Surrogate-model predictions

[ML-predicted r2SCAN+rVV10] P63/mmc Pm(0001) on Pmn21 Ag3PS4(010) (remark: this method failed a lab check: work of separation): work of interfacial separation = 2.74 J/m2
[ML-predicted r2SCAN+rVV10] I4/m Nb5Se4(110) on P42/mnm IrO2(101): work of interfacial separation = 2.34 J/m2
[ML-predicted r2SCAN+rVV10] R-3c CaCO3(10-14) on R-3c GaF3(0001): work of interfacial separation = 0.62 J/m2
[ML-predicted r2SCAN+rVV10] Ca(001) on LaGaO3(120) (orthorhombic perovskite structure) (remark: this method failed a lab check: a work of adhesion's change between two substrates): work of separation (WoS) = 1.79 J/m2
[ML-predicted r2SCAN+rVV10] Ag₂O₃ (010) [Fdd2] grown on Ge (100) [Fd-3m]: work of interfacial separation = 5.26 J/m2
[ML-predicted r2SCAN+rVV10] Ge (100) [Fd-3m] grown on BaCu₂S₂ (100) [Pnma]: work of interfacial separation = 1.61 J/m2
[ML-predicted r2SCAN+rVV10] Pnma SrNbO3(010) on Fm-3m NaCl(100) (remark: this method failed a lab check: work of separation): work of interfacial separation = 1.13 J/m2
[ML-predicted r2SCAN+rVV10] P63mc MgTe(10-10) on F-43m CuCl(111)A: work of interfacial separation = 0.58 J/m2
[ML-predicted r2SCAN+rVV10] Cu₃Au (111)–spinel-structured MgGa₂O₄ (001) interface (remark: this method failed a lab check: a work of adhesion's change between two substrates): work of separation (WoS) = 0.82 J/m2
[ML-predicted r2SCAN+rVV10] C2/m Pt3Si(110) on Pm-3m FeRh(100): work of interfacial separation = 4.33 J/m2
[ML-predicted r2SCAN+rVV10] Ca₄Al₆O₁₃ (100) [I-43m] grown on GeTe (11-20) [R3m]: work of interfacial separation = 0.52 J/m2
[ML-predicted r2SCAN+rVV10] Fm-3m Pt(111) on I4/mcm Mo5Ge3(100): work of interfacial separation = 3.63 J/m2
[ML-predicted r2SCAN+rVV10] Ta₂Ni (110) [I4/mcm] grown on Ta (110) [Im-3m]: work of interfacial separation = 5.1 J/m2
[ML-predicted r2SCAN+rVV10] InTe (100) [Fm-3m] grown on CdZnTe₂ (100) [P-4m2] [zincblende (110)] (remark: this method failed a lab check: work of separation): work of interfacial separation = 0.42 J/m2
[ML-predicted r2SCAN+rVV10] TaAs (103) [I4₁md] grown on Nb (100) [Im-3m]: work of interfacial separation = 3.52 J/m2
[ML-predicted r2SCAN+rVV10] K₂PtCl₄ (001) [P4/mmm] grown on BaZrO₃ (100) [Pm-3m]: work of interfacial separation = 0.63 J/m2
[ML-predicted r2SCAN+rVV10] Pb (100) [Fm-3m] grown on Nb₄N₅ (001) [I4/m]: work of interfacial separation = 0.92 J/m2
[ML-predicted r2SCAN+rVV10] YOF (01-12) [R-3m] grown on CdF₂ (111) [Fm-3m]: work of interfacial separation = 1.61 J/m2
[ML-predicted r2SCAN+rVV10] Mg₂NF (001) [I4₁/amd] grown on ZnGa₂O₄ (100) [Fd-3m]: work of interfacial separation = 1.8 J/m2
[ML-predicted r2SCAN+rVV10] Cu (100) [Fm-3m] grown on Ag₂BaSnSe₄ (001) [I222] (remark: this method failed a lab check: work of separation): work of interfacial separation = 1.44 J/m2
[ML-predicted r2SCAN+rVV10] Sb (0001)–antifluorite-structured Li₂O (111) interface (remark: this method failed a lab check: a work of adhesion's change between two substrates): work of separation (WoS) = 0.29 J/m2
[ML-predicted r2SCAN+rVV10] BiFeO₃ (11-20) [R3c] grown on GaN (110) [F-43m]: work of interfacial separation = 2.23 J/m2
[ML-predicted r2SCAN+rVV10] ZrTe (11-20) [P-6m2] grown on TaRu (101) [P4/mmm]: work of interfacial separation = 2.41 J/m2
[ML-predicted r2SCAN+rVV10] Ni₃Sn₄ (001) [C2/m] grown on ThRh₃ (111) [Pm-3m]: work of interfacial separation = 2.97 J/m2